Estimates for ideal, clean interfaces

Task: estimate the estimated r2SCAN+rVV10 result for the C15 LuIr<sub>2</sub>(111)/orthorhombic Fe<sub>3</sub>C(010) interface.
Answer: work of separation 5.1 J/m²

Task: estimate the estimated r2SCAN+rVV10 result for the hexagonal Mo<sub>2</sub>GaC(10-12)/hexagonal TaB<sub>2</sub>(10-11) interface.
Answer: work of separation 2.71 J/m²

Task: estimate the estimated r2SCAN+rVV10 result for the tetragonal Mn<sub>2</sub>Au(110)/L21 Co<sub>2</sub>FeAl(110) interface.
Answer: work of separation 3.34 J/m²

Task: estimate the estimated r2SCAN+rVV10 result for the orthorhombic ThS<sub>2</sub>(100)/cubic SrZrO<sub>3</sub>(100) interface.
Answer: work of separation 0.54 J/m²

Q: What does estimated r2SCAN+rVV10 give for the monoclinic Ba<sub>2</sub>Bi<sub>2</sub>O<sub>5</sub>(10-1)/orthorhombic RuP<sub>2</sub>(010) interface?
A: The work of separation is 0.47 J/m².

Task: estimate the estimated r2SCAN+rVV10 result for the TaN(10-10) (P-6m2)/monoclinic Ga<sub>2</sub>O<sub>3</sub>(100) interface (remark: this method failed a lab check: work of separation).
Answer: work of separation 2.3 J/m²

Task: estimate the estimated r2SCAN+rVV10 result for Ag(001) on ZnGa2O4(001) (spinel structure) (remark: this method failed a lab check: a work of adhesion's change between two substrates).
Answer: work of separation 1.15 J/m²

Q: What does estimated r2SCAN+rVV10 give for Pm-3m TbHg(100) on P-6m2 ZrTe(10-10)?
A: The work of separation is 1.83 J/m².

Task: estimate the estimated r2SCAN+rVV10 result for the hexagonal Pm(0001)/tetragonal CuGaS<sub>2</sub>(101) interface (remark: this method failed a lab check: work of separation).
Answer: work of separation 2.58 J/m²

Q: What does estimated r2SCAN+rVV10 give for the tetragonal Sn(101)/hexagonal Pt<sub>2</sub>Ge(10-10) interface?
A: The work of separation is 2.33 J/m².

Task: estimate the estimated r2SCAN+rVV10 result for the cubic MgAu(110)/4H-CdBr<sub>2</sub>(0001) interface (remark: this method failed a lab check: work of separation).
Answer: work of separation 0.32 J/m²

Task: estimate the estimated r2SCAN+rVV10 result for the fcc Th(100)/olivine-type Ca<sub>2</sub>GeO<sub>4</sub>(100) interface (remark: this method failed a lab check: work of separation).
Answer: work of separation 0.98 J/m²